Estimates, from a fitted model

For each compound: ML-estimated average atomic volume [Å³]; ML-estimated coefficient of thermal conductivity [W m⁻¹ K⁻¹]; ML-estimated heat of formation [eV/atom]
Li4Be3As3BrO12 (No. 218) = 12.31 4.2 -2.22
ErTe4SiPd6 = 19.91 4.6 -0.68
Ce6TlMo2Se12Cl7 = 26.0 0.73 -1.76
Pr2In3Pd9 = 17.85 22 -0.73
S5I2N2O6 = 20.4 1.9 -0.43
CsTa3(TeO6)2 = 15.46 1.7 -2.38
Nb5As4Fe4 = 14.60 6.9 -0.50
RhCl3F6 = 17.24 1.6 -1.10